1. HfGeSe (space group No. 129): ML-r2SCAN resistivity at 300 K 20.4 μΩ cm
2. YFeAl<sub>2</sub> (space group No. 63): ML-r2SCAN resistivity at 300 K 41.8 μΩ cm